K<sub>2</sub>CuAsBr<sub>6</sub> (Fm-3m, No. 225) by ML-r2SCAN+rVV10 -> CBM effective mass 0.234 m0
HgCdSeS (R3m), N on S's site by ML-HSE (remark: further charges may be stable) -> (+/0) level relative to the valence band maximum 0.03 eV
SrTi<sub>5</sub>O<sub>11</sub> (P2<sub>1</sub>/c, No. 14), interstitial O by ML-HSE (remark: further charges may be stable) -> (+/0) level relative to the valence band maximum 1.43 eV
BaSe (barium selenide) (Fm-3m, No. 225) by ML-r²SCAN -> optical dielectric constant calculated with r2SCAN 4.75
CaRh<sub>2</sub>O<sub>4</sub> (Pnma, No. 62), (2 0 1)-oriented surface by ML-r²SCAN -> surface energy per unit area 1.85 J m⁻²
glassy silicon aluminum titanium oxynitride (Si<sub>0.57</sub>Al<sub>0.36</sub>Ti<sub>0.07</sub>O<sub>1.192</sub>N<sub>0.419</sub>) by ML-r²SCAN (remark: a learned potential made the glass) -> energy of formation (E<sub>form</sub>) -2.44 eV per atom
Na12CuAg6Ir2O9 (C2/m) by ML-r²SCAN -> Drude plasma frequency 1.37 eV
Cd<sub>2</sub>Ta<sub>2</sub>O<sub>7</sub> (cadmium pyrotantalate) (Fd-3m, No. 227) by ML-r²SCAN -> formation enthalpy -2.52 eV per atom
Be4IrRuO8 (P42/mbc) by ML-HSE -> predicted E<sub>gap</sub> 1.43 eV
Rb<sub>2</sub>Li<sub>2</sub>GeO<sub>4</sub> (P-1, No. 2), (0 1 0)-oriented surface by ML-r2SCAN+rVV10 -> surface energy per unit area 0.51 J m⁻²
Y2S5 (C2/m) by ML-r2SCAN+rVV10 (remark: without LO-TO splitting) -> highest-frequency Γ mode without LO–TO splitting 507 1/cm
AgMg<sub>2</sub>InS<sub>4</sub> (I-42m, No. 121), Ag vacancy hopping, ion charge: 1, path: the easiest by ML-HSE06 on a learned potential's paths -> activation energy for migration 1.41 eV
LiAc<sub>4</sub>AuO<sub>8</sub> (Cmmm, No. 65), at T = 300 K by ML-r²SCAN -> lattice thermal conductivity without isotope scattering 3.8 W m-1 K-1
MgScCoTiO<sub>6</sub> (R3, No. 146) by ML-HSE -> predicted E<sub>gap</sub> 4.22 eV
Ge/Ge<sub>0.15625</sub>Si<sub>0.84375</sub> heterostructure (substrate: Si(001)) by ML-HSE06 with spin–orbit coupling (remark: this method failed a lab check) -> valence band offset ΔE<sub>v</sub> (positive if lower in the second layer) 0.90 eV
GaAg3Te11Pb6 (P-1) by ML-r2SCAN+rVV10 -> CBM effective mass 0.51 m0